Machine-learning estimates, not calculations

* LiTl(100) (Pm-3m)/TaO2(100) (P42/mnm) interface: surrogate r²SCAN+rVV10 work of separation 1.28 J/m²
* NdTe(100) (Fm-3m)/BaWO4(001) (I41/a) interface: surrogate r²SCAN+rVV10 (remark: this method failed a lab check: work of separation) work of separation 0.57 J/m²
* P4/nmm HfSiS(001) on Pm-3m Ca3SnO(110): surrogate r²SCAN+rVV10 (remark: this method failed a lab check: work of separation) work of separation 0.74 J/m²
* NbAs(101) (I41md)/LaMg2(110) (Fd-3m) interface: surrogate r²SCAN+rVV10 work of separation 2.62 J/m²
* AgMg(110) on MgF2(100) (rutile structure): surrogate r²SCAN+rVV10 (remark: this method failed a lab check: a work of adhesion's change between two substrates) work of separation 0.43 J/m²
* NbN(100) (Fm-3m)/PtGeSe(010) (Pca21) interface: surrogate r²SCAN+rVV10 (remark: this method failed a lab check: work of separation) work of separation 1.64 J/m²
* LaMg2(111) (Fd-3m)/Cu3Al(100) (Pmmn) interface: surrogate r²SCAN+rVV10 work of separation 2.4 J/m²
* film of Al(001) on YOF(0001): surrogate r²SCAN+rVV10 (remark: this method failed a lab check: a work of adhesion's change between two substrates) work of separation 0.28 J/m²
* TaN(10-11) (P-6m2)/NaLuS2(0001) (R-3m) interface: surrogate r²SCAN+rVV10 (remark: this method failed a lab check: work of separation) work of separation 0.65 J/m²
* film of Co(0001) on WO2(100): surrogate r²SCAN+rVV10 (remark: this method has passed no lab check, and failed one on pairs that react) work of separation 2.25 J/m²
* P63/mmc NbSe2(0001) on Fd-3m LaRu2(111): surrogate r²SCAN+rVV10 work of separation 2.1 J/m²
* Pnma Ni2Ge(001) on I-42d CuGaS2(101): surrogate r²SCAN+rVV10 (remark: this method failed a lab check: work of separation) work of separation 1.86 J/m²
* Cc Cu2GeS3(010) on Pnma Ca2GeO4(010): surrogate r²SCAN+rVV10 work of separation 1.13 J/m²
* P63/mmc Ti3Al(0001) on Pnma Ca2Ge(100): surrogate r²SCAN+rVV10 (remark: this method failed a lab check: work of separation) work of separation 1.57 J/m²
* Hf(10-11) (P63/mmc)/ZrPtGe(001) (Pnma) interface: surrogate r²SCAN+rVV10 work of separation 4.25 J/m²
* Pm-3m ScPt(110) on Pm-3m Cu3Au(110): surrogate r²SCAN+rVV10 work of separation 2.88 J/m²
* Pbca ZnAs(001) on F-43m GaP(100): surrogate r²SCAN+rVV10 work of separation 0.99 J/m²
* Rh(111) on Y-ended YB2(11−21) (aluminium diboride structure): surrogate r²SCAN+rVV10 (remark: this method has passed no lab check, and failed one on pairs that react) work of separation 3.52 J/m²
* Ir(111) (Fm-3m)/DyH2(111) (Fm-3m) interface: surrogate r²SCAN+rVV10 work of separation 3.73 J/m²
* BaCu2Se2(001) (Pnma)/CuAlS2(110) (I-42d) interface: surrogate r²SCAN+rVV10 work of separation 0.86 J/m²
* PaAs(100) (Fm-3m)/Ti4O5(001) (I4/m) interface: surrogate r²SCAN+rVV10 work of separation 1.81 J/m²
* PrSF(001) (P4/nmm)/Bi2TeO5(100) (Aem2) interface: surrogate r²SCAN+rVV10 work of separation 0.57 J/m²
* Cu2SiS3(010) (Cc)/SrZn2As2(0001) (P-3m1) interface: surrogate r²SCAN+rVV10 work of separation 0.63 J/m²
* Pb(111) (Fm-3m)/TiPtGe(100) (F-43m) interface: surrogate r²SCAN+rVV10 (remark: this method failed a lab check: work of separation) work of separation 1.73 J/m²